V2AsN(0001) surface [No. 194]; ML-PBEsol; work function: 5.35 eV
Mg6Au [Cmcm], (113) surface; ML-r²SCAN; work function: 3.76 eV
Mg2BC2(001) surface [No. 139]; ML-r²SCAN; work function: 3.28 eV
AlLa2Mg3 [R-3m], (01-12) surface; ML-r²SCAN; work function: 2.97 eV